ML-r2SCAN with HSE06's shift gives melt-quenched amorphous (ZrO$_2$)$_{0.675}$(Y$_2$O$_3$)$_{0.325}$ (remark: a learned potential made the glass; this method failed a lab check) an estimated Tauc band gap of 5.23 eV.

ML-r2SCAN with HSE06's shift gives melt-quenched amorphous (HfO$_2$)$_{0.773}$(Y$_2$O$_3$)$_{0.129}$(Al$_2$O$_3$)$_{0.098}$ (remark: a learned potential made the glass; this method failed a lab check) an estimated Tauc band gap of 5.57 eV.

ML-r2SCAN with HSE06's shift predicts that melt-quenched amorphous (HfO$_2$)$_{0.857}$(Al$_2$O$_3$)$_{0.103}$(Y$_2$O$_3$)$_{0.04}$ (remark: a learned potential made the glass; this method failed a lab check) has an estimated Tauc band gap of 5.56 eV.

ML-r2SCAN with HSE06's shift predicts that melt-quenched amorphous Si$_{0.62}$Ca$_{0.3}$B$_{0.08}$O$_{0.813}$N$_{0.565}$ (remark: a learned potential made the glass; this method failed a lab check) has an estimated Tauc band gap of 5.21 eV.